Compound, Symmetry, Case, Method, Remark, (−1/0) CTL above the VBM [eV]
RbSn2Br5, I4/mcm, Sn vacancy, ML-r²SCAN+rVV10 with HSE06 band edges, further charges may be stable, 0.86
LuGdO3, "R-3, #148", Ga(Gd), ML-HSE, further charges may be stable, 4.93
NaPr(SeO4)2, "P-1, #2", Cl(O), ML-HSE, further charges may be stable; 4f levels left out, 2.96
ordered Mg0.25Zn0.75O, "Cm, #8", H(i), ML-DD-RSH-CAM, further charges may be stable, 4.96
SiSe2, Ibam, N on Se's site, ML-HSE, further charges may be stable, 0.89
BaCO3, "Pnma, #62", N(O), ML-HSE, further charges may be stable, 3.08
BaY4Si5O17, "P21/m, #11", K(Ba), ML-HSE, further charges may be stable, 0.73
Ga2O3, "C2/m, #12", Sr(Ga), ML-r²SCAN with HSE06 band edges, further charges may be stable, 1.26